Estimates for ideal, clean interfaces

Task: estimate the estimated r2SCAN+rVV10 result for Fm-3m Cu(100) on P2/c InNbO4(010) (remark: this method failed a lab check: work of separation).
Answer: work of separation 1.3 J/m²

Task: estimate the estimated r2SCAN+rVV10 result for P4/nmm PbClF(001) on R-3m KErTe2(10-14).
Answer: work of separation 0.3 J/m²